Estimates from a network trained on simulations for real and hypothetical materials

We ran ML-r2SCAN+rVV10 on C2/m Gd3BiO3(100) on I4/mmm Tb2O2Te(101) (remark: this method failed a lab check) and found that its interfacial work of separation is 1.36 J m⁻². We ran ML-r2SCAN+rVV10 on Pm-3m ZrIr3(111) on I4/mmm Sr4As2O(001) (remark: this method failed a lab check) and found that its interfacial work of separation is 1.68 J m⁻². When F-43m AlP(110) on P21/c P2S3(010) is calculated with ML-r2SCAN+rVV10 (remark: this method failed a lab check), the interfacial work of separation is 0.29 J m⁻². We ran ML-r2SCAN+rVV10 on cubic CaS(100) on top of trigonal Mg3Sb2(0001) (remark: this method failed a lab check) and found that its interfacial work of separation is 0.79 J m⁻². When hexagonal AlN(10-10) on top of orthorhombic CaH2(001) is calculated with ML-r2SCAN+rVV10 (remark: this method failed a lab check), the interfacial work of separation is 1.78 J m⁻². When orthorhombic Sn2S3(001) on top of tetragonal ZrO2(001), lattice match 2 is calculated with ML-r2SCAN+rVV10 (remark: this method failed a lab check), the interfacial work of separation is 0.36 J m⁻². When cubic LaPd3(100) on top of cubic Ar(110) is calculated with ML-r2SCAN+rVV10 (remark: this method failed a lab check), the interfacial work of separation is 0.21 J m⁻². When Pa-3 PdSb2(110) on P63/mcm Hf5Si3(10-10) is calculated with ML-r2SCAN+rVV10 (remark: this method failed a lab check), the interfacial work of separation is 3.18 J m⁻². When rhombohedral MgTiO3(0001) on top of tetragonal SnO2(100) is calculated with ML-r2SCAN+rVV10 (remark: this method failed a lab check), the interfacial work of separation is 0.57 J m⁻². We ran ML-r2SCAN+rVV10 on cubic CaTe(100) on top of monoclinic BiVO4(010) (remark: this method failed a lab check) and found that its interfacial work of separation is 0.76 J m⁻². When cubic Na2O(110) on top of cubic Si(111), lattice match 2 is calculated with ML-r2SCAN+rVV10 (remark: this method failed a lab check), the interfacial work of separation is 2.00 J m⁻². We ran ML-r2SCAN+rVV10 on tetragonal LaSF(001) on top of TiO2(100) [P42/mnm] (remark: this method failed a lab check) and found that its interfacial work of separation is 0.55 J m⁻². We ran ML-r2SCAN+rVV10 on Fm-3m MgO(100) on Fm-3m AcH2(110) (remark: this method failed a lab check) and found that its interfacial work of separation is 0.74 J m⁻². When I-42d CdSnP2(110) on Pmmn Cu3Sn(001) is calculated with ML-r2SCAN+rVV10 (remark: this method failed a lab check), the interfacial work of separation is 1.34 J m⁻². When tetragonal In(110) on top of cubic Bi2Sn2O7(110) is calculated with ML-r2SCAN+rVV10 (remark: this method failed a lab check), the interfacial work of separation is 0.71 J m⁻². When cubic LaN(100) on top of hexagonal CdSe(10-10) is calculated with ML-r2SCAN+rVV10 (remark: this method failed a lab check), the interfacial work of separation is 0.77 J m⁻².